Values estimated by a neural network for known or invented materials (not simulated directly).

ML-r2SCAN+rVV10 run on CsGeAsBr₆ (P312) finished: electron effective mass = 1.0 m₀
ML-r2SCAN meta-GGA run on Ge(SeO3)2 (P21/c) finished: electron effective mass = 1.4 m₀
ML-r2SCAN meta-GGA run on AgZr2(PO4)3 (R-3c) finished: electron effective mass = 5 m₀
ML-r2SCAN+U+rVV10 run on Th₂Cs₃PCl₁₀ (I4/mmm) finished: electron effective mass = 5 m₀
ML-r2SCAN+rVV10 run on sodium bismuth sulfide (NaBiS₂) (P2/c) finished: electron effective mass = 0.28 m₀
ML-r2SCAN meta-GGA run on TbK₃O₃ (I4̄3m) finished: electron effective mass = 0.5 m₀
ML-r2SCAN+rVV10 run on NbK₃TeS₃ (Pnma) finished: electron effective mass = 2.2 m₀
ML-r2SCAN meta-GGA run on PdAg₂As₂O₇ (C2/c) finished: electron effective mass = 1.4 m₀
ML-r2SCAN meta-GGA run on K₂C₂O₄·H₂O (C2/c) finished: electron effective mass = 6 m₀
ML-r2SCAN+rVV10 run on K2Cu2NpS4 (C2/m) finished: electron effective mass = 5 m₀
ML-r2SCAN meta-GGA run on GaSrPO (P3m1) finished: electron effective mass = 0.26 m₀
ML-r2SCAN, without spin-orbit coupling, over all directions run on NbMg₇SO₁₂ (P4₁) finished: electron effective mass = 8 m₀
ML-r2SCAN meta-GGA run on MoAcBiO₆ (P3̄1c) finished: electron effective mass = 1.2 m₀
ML-r2SCAN+rVV10 run on C7H8Pd2 (I-4) finished: electron effective mass = 1.4 m₀
ML-r2SCAN meta-GGA run on Rb₂CsF₃ (Immm) finished: electron effective mass = 0.5 m₀
ML-r2SCAN meta-GGA run on CuFeYb₄Ge₈O₂₄ (P2) finished: electron effective mass = 37 m₀
ML-r2SCAN meta-GGA run on RbTmP₄O₁₂·6H₂O (C2/c) finished: electron effective mass = 0.5 m₀
ML-r2SCAN meta-GGA run on lithium disilicate (Li₂Si₂O₅) (P2₁/c) finished: electron effective mass = 0.6 m₀
ML-r2SCAN+U+rVV10 run on NiS₂O₈ (C2/m) finished: electron effective mass = 5 m₀
ML-r2SCAN meta-GGA run on MoDyO₄Br (P1̄) finished: electron effective mass = 1.8 m₀
ML-r2SCAN+rVV10 run on Li2MgSe2 (P-1) finished: electron effective mass = 0.3 m₀
ML-r2SCAN+U run on Bi2Mg8O11 (Aem2) finished: electron effective mass = 0.5 m₀
ML-r2SCAN meta-GGA run on MgEu(OH)2Br2 (P3m1) finished: electron effective mass = 0.4 m₀
ML-r2SCAN+rVV10 run on TcF4 (Pmma) finished: electron effective mass = 4 m₀
ML-r2SCAN meta-GGA run on BaAg2GeF8 (P2/m) finished: electron effective mass = 0.6 m₀
ML-r2SCAN+rVV10 run on BaTeSe₂ (Pm) finished: electron effective mass = 0.3 m₀
ML-r2SCAN+U run on ScFeCaO₄ (P4₁22) finished: electron effective mass = 20 m₀
ML-r2SCAN+rVV10 run on IrRbKI₃Br₃ (P2₁/c) finished: electron effective mass = 4 m₀
ML-r2SCAN+rVV10 run on Li4PbPtO6 (P312) finished: electron effective mass = 0.9 m₀
ML-r2SCAN meta-GGA run on tristrontium tungstate (Sr₃WO₆) (P2₁/c) finished: electron effective mass = 1.1 m₀
ML-r2SCAN+rVV10 run on ThNaTlSe₃ (Cmcm) finished: electron effective mass = 1.1 m₀
ML-r2SCAN meta-GGA run on Cs2Ba3TlIn3SeO9 (P1) finished: electron effective mass = 0.5 m₀